README: all listed values are machine-learned estimates of what the stated method would give and should not be cited as calculations or measurements. Some random noise has been added.

ML-estimated DFT-HSE06 interstitial trapping energy for the complex formed when vanadium at an interstitial site joins a complex of one vacancy and one As on adjoining lattice sites in Si-I (remark: all defects neutral): about 3.4 eV.
Our ML-estimated DFT-HSE06 estimate of the binding energy (neutral defects, energy released on pairing) for the Mn-Pt pair (Mn_Ge–Pt_Ge) in zincblende Si0.5Ge0.5 (ordered mixed crystal) is 0.3 eV.
Using ML-estimated DFT-HSE06, we find that the complex binding energy (energy cost of separating the pair) for neutral pair from neutral constituents for a complex of a Na-on-Zn substitution and the Ta interstitial in ZnTe (F-43m) is 2.17 eV.
Density functional theory with ML-estimated r2SCAN+rVV10 puts the work of separation (relaxed, with the impurity staying on whichever surface gives the lower energy) for the Sn(100)/VN(001) (rock salt type) boundary decorated with 1.12 ML of Cr (remark: this method has passed no lab check, and failed one on pairs that react) at about 3.72 J/m^2.
For the Er<sub>5</sub>Si<sub>3</sub> (Mn5Si3 type)/Si(111) heterointerface hosting the N_i defect (remark: an idealized interface), the minimum segregation energy (interface minus semiconductor interior, at the most favourable site) at the ML-estimated DFT-r2SCAN level of theory is about -3.6 eV.
The ML-estimated DFT-HSE06 binding energy of the complex (neutral defects, positive if bound) for the Te_O-Y_Hf associate in o-HfO₂ (#29) is 1.4 eV.
ML-estimated DFT-HSE06 | interstitial Hf held at a cluster of one Sb substituted next to a vacancy in diamond-cubic germanium (Fd-3m) (remark: all defects neutral) | incremental interstitial binding energy | 3.25 eV
Estimated association energy (isolated defects minus complex) for neutral pair from neutral constituents for the nickel–vacancy complex (Ni(Cd)–V(Te)) in CdTe (ML-estimated DFT-HSE06): about 0.80 eV.
[ML-estimated DFT-HSE06] The E_bind (neutral defects, energy released on pairing) for Te on Sb's site next to interstitial C in zinc-blende GaSb (F-43m) is 1.1 eV.
The ML-estimated DFT-r2SCAN functional places the interface segregation energy for the Ta_i defect at the Si(001) face beneath a layer of TaYO<sub>4</sub> (remark: an idealized interface; a learned potential made the glass) at 0.5 eV.
Here the binding energy of the complex for neutral pair from neutral constituents (isolated defects minus complex) for As on O's site next to Zr on Al's site in theta-Al2O3 (C2/m) is given by ML-estimated DFT-HSE06 as 3.5 eV.
Entry for As at a site normally held by Se and Be substituting for W on neighbouring sites in ML WSe<sub>2</sub>: ML-estimated DFT-HSE06 association energy (energy released on pairing, with all species neutral) = about 1.14 eV.
For reference, the ML-estimated DFT-HSE06 binding energy for neutral pair from neutral constituents (positive means attraction) for Au on Si's site next to interstitial H in 3C-SiC (F-43m) is 2.52 eV.
For an overlayer of Sn(100) on TaC(001) (rock salt type) with F at 0.83 monolayer coverage at the buried interface (remark: not checked against measurements), we find the ML-estimated DFT-r2SCAN relaxed separation energy per unit area to be 0.28 J/m^2.
We consider Ge occupying one Si site placed at the HfN (rock salt)-on-Si(110) interface (remark: an idealized interface), for which the ML-estimated DFT-r2SCAN bulk-to-interface segregation energy is about 0.0 eV.
ML-estimated DFT-HSE06 pair binding energy (isolated defects minus complex) for neutral defects for a pair made of a Fe interstitial defect and a Ti interstitial defect in diamond-cubic germanium (Fd-3m, cubic): 2.0 eV.
Note that the ML-estimated DFT-HSE06 binding energy (neutral defects, isolated defects minus complex) for the palladium–calcium complex (Pd_Ge–Ca_Ge) in zincblende Si0.5Ge0.5 (ordered alloy) is about 1.0 eV.
In the ML-estimated DFT-HSE06 description of a complex of a Cl interstitial and a Ru substitutional on In in bixbyite In<sub>2</sub>O<sub>3</sub> (No. 206), the binding energy (positive if they attract) (between neutral defects) is 1.41 eV.
